Machine-learning estimates, not calculations

Bi4Se3(0001) [R-3m] on top of Si3N4(0001) [P63/m] by ML-r²SCAN+rVV10 (remark: this method failed a lab check: work of separation) → ideal work of separation 1.2 J m⁻²
In(101) [I4/mmm] on top of Zr3GeO8(101) [I-42m] by ML-r²SCAN+rVV10 (remark: this method failed a lab check: work of separation) → ideal work of separation 1 J m⁻²
W(110) on top of TiAl-terminated Ti3AlN(111) (antiperovskite type) by ML-r²SCAN+rVV10 (remark: this method has passed no lab check, and failed one on pairs that react) → ideal work of separation 5.55 J m⁻²
Ga3PO7(11-20) [R3m] on top of CoF2(100) [P42/mnm] by ML-r²SCAN+rVV10 → ideal work of separation 1.26 J m⁻²
Nb3B4(001) [Immm] on top of CuAlO2(11-20) [R-3m] by ML-r²SCAN+rVV10 (remark: this method failed a lab check: work of separation) → ideal work of separation 1.96 J m⁻²
Si(100) [Fd-3m] on top of CaSnO3(100) [Pnma] by ML-r²SCAN+rVV10 → ideal work of separation 2.4 J m⁻²
Al(110) [Fm-3m] on top of YPt2(100) [Fd-3m] by ML-r²SCAN+rVV10 → ideal work of separation 3.57 J m⁻²
In(101) [I4/mmm] on top of AcH2(110) [Fm-3m] by ML-r²SCAN+rVV10 → ideal work of separation 1.29 J m⁻²
Cu(111) on top of YSi(010) (CrB type) by ML-r²SCAN+rVV10 (remark: this method has passed no lab check, and failed one on pairs that react) → ideal work of separation 2.33 J m⁻²
PtGe2(110) [Pnnm] on top of CoSi2(110) [Fm-3m] by ML-r²SCAN+rVV10 → ideal work of separation 2.04 J m⁻²
Fm-3m AcH2(110) on P43212 Cu2S(101) by ML-r²SCAN+rVV10 (remark: this method failed a lab check: work of separation) → ideal work of separation 1.91 J m⁻²
BaSrTi2O6(110) [I4mm] [perovskite (100)] on top of LaOF(001) [P4/nmm] by ML-r²SCAN+rVV10 → ideal work of separation 2.02 J m⁻²
DyH2(110) [Fm-3m] on top of GaN(110) [F-43m] by ML-r²SCAN+rVV10 (remark: this method failed a lab check: work of separation) → ideal work of separation 1.91 J m⁻²
I4/mmm WSi2(110) on Pm-3m TbMg(111) by ML-r²SCAN+rVV10 → ideal work of separation 2.84 J m⁻²
Zr(10-11) [P63/mmc] on top of Cu3TaTe4(100) [P-43m] by ML-r²SCAN+rVV10 (remark: this method failed a lab check: work of separation) → ideal work of separation 1.87 J m⁻²
Cu(111) [Fm-3m] on top of BaI2(001) [Pnma] by ML-r²SCAN+rVV10 (remark: this method failed a lab check: work of separation) → ideal work of separation 0.66 J m⁻²